Surrogate-model predictions

compound	theory	remark	result
PtAl(110)/Na₂Te(110) interface	estimated r2SCAN+rVV10	this method failed a lab check: work of separation	work per unit area to separate the interface into two free surfaces 1.13 J/m2
Co₂MnSi(110)/LaTaO₄(100) interface	estimated r2SCAN+rVV10	this method failed a lab check: work of separation	work per unit area to separate the interface into two free surfaces 1.07 J/m2
ZrB₁₂(111)/GeF₂(101) interface	estimated r2SCAN+rVV10	this method failed a lab check: work of separation	work per unit area to separate the interface into two free surfaces 1.13 J/m2
ZnSe(111)A/Na₂S(111) interface	estimated r2SCAN+rVV10	-	work per unit area to separate the interface into two free surfaces 0.55 J/m2
P-3m1 HfTe2(0001) on Pm-3m LuPd(100)	estimated r2SCAN+rVV10	-	work per unit area to separate the interface into two free surfaces 1.7 J/m2
Gd₂BiO₂(103)/TaC(100) interface	estimated r2SCAN+rVV10	-	work per unit area to separate the interface into two free surfaces 1.48 J/m2
In(101)/MgO(001) interface	estimated r2SCAN+rVV10	this method failed a lab check: a work of adhesion's change between two substrates	reversible work per unit area to separate the interface into two free surfaces 0.4 J/m2
CaMoO₄(001)/CaNb₂O₆(010) interface	estimated r2SCAN+rVV10	-	work per unit area to separate the interface into two free surfaces 1.51 J/m2
Pb(001)/BaWO₄(101) interface	estimated r2SCAN+rVV10	this method failed a lab check: a work of adhesion's change between two substrates	reversible work per unit area to separate the interface into two free surfaces 0.33 J/m2
Al(111)/PdAs₂(111) interface	estimated r2SCAN+rVV10	-	work per unit area to separate the interface into two free surfaces 2.24 J/m2
LaRh₂(100)/Pt₂Si(100) interface	estimated r2SCAN+rVV10	-	work per unit area to separate the interface into two free surfaces 3.08 J/m2
Au(110)/InS(010) interface	estimated r2SCAN+rVV10	this method failed a lab check: work of separation	work per unit area to separate the interface into two free surfaces 1.3 J/m2
HgIn(112̄0)/Cr₂AlC(101̄0) interface	estimated r2SCAN+rVV10	-	work per unit area to separate the interface into two free surfaces 1.49 J/m2
MgF₂(110)/Er₂O₂Se(0001) interface	estimated r2SCAN+rVV10	-	work per unit area to separate the interface into two free surfaces 0.88 J/m2
Mo₂C(111)/LaZn₅(112̄1) interface	estimated r2SCAN+rVV10	-	work per unit area to separate the interface into two free surfaces 3.36 J/m2
Ni(111)/Ni₂Si(100) interface	estimated r2SCAN+rVV10	this method has passed no lab check, and failed one on pairs that react	reversible work per unit area to separate the interface into two free surfaces 3.96 J/m2
MgAg(110)/NbAs(103) interface	estimated r2SCAN+rVV10	-	work per unit area to separate the interface into two free surfaces 1.73 J/m2
YAg(110)/In₂O₃(110) interface	estimated r2SCAN+rVV10	this method failed a lab check: work of separation	work per unit area to separate the interface into two free surfaces 3.32 J/m2
Pd(111)/BiOCl(001) interface	estimated r2SCAN+rVV10	this method failed a lab check: a work of adhesion's change between two substrates	reversible work per unit area to separate the interface into two free surfaces 0.6 J/m2
Pnma Ca2Ge(100) on P-3m1 CaMg2As2(0001)	estimated r2SCAN+rVV10	-	work per unit area to separate the interface into two free surfaces 0.89 J/m2
P21/m TiS3(10-1) on Ibam Ba2ZnAs2(010)	estimated r2SCAN+rVV10	-	work per unit area to separate the interface into two free surfaces 0.7 J/m2
TaO₂(110)/YGe₃(010) interface	estimated r2SCAN+rVV10	-	work per unit area to separate the interface into two free surfaces 2.34 J/m2
Fe₃O₄(100)/ZrAl₃(001) interface	estimated r2SCAN+rVV10	-	work per unit area to separate the interface into two free surfaces 2.68 J/m2
LaSn₃(100)/AlN(101̄0) interface	estimated r2SCAN+rVV10	this method failed a lab check: work of separation	work per unit area to separate the interface into two free surfaces 1.98 J/m2
Fm-3m Li2S(111) on Pnma BaCl2(001)	estimated r2SCAN+rVV10	-	work per unit area to separate the interface into two free surfaces 0.4 J/m2
I4/mmm ZrH2(101) on I41/a SrMoO4(001)	estimated r2SCAN+rVV10	this method failed a lab check: work of separation	work per unit area to separate the interface into two free surfaces 0.87 J/m2
SrSnO₃(001)/LiZnP(110) interface	estimated r2SCAN+rVV10	-	work per unit area to separate the interface into two free surfaces 1.51 J/m2
tetragonal BaTiO₃(100)/CaZn₂P₂(0001) interface	estimated r2SCAN+rVV10	-	work per unit area to separate the interface into two free surfaces 0.89 J/m2
Os(0001)/MgSb₂O₆(001) interface	estimated r2SCAN+rVV10	this method failed a lab check: work of separation	work per unit area to separate the interface into two free surfaces 3.19 J/m2
TaO₂(101)/TiO₂(101) (I4₁/amd) interface	estimated r2SCAN+rVV10	this method failed a lab check: work of separation	work per unit area to separate the interface into two free surfaces 1.97 J/m2
Sr(0001)/ThCl₄(100) interface	estimated r2SCAN+rVV10	this method failed a lab check: work of separation	work per unit area to separate the interface into two free surfaces 0.59 J/m2
Pr₂O₂Te(101)/RbLuO₂(0001) interface	estimated r2SCAN+rVV10	-	work per unit area to separate the interface into two free surfaces 0.5 J/m2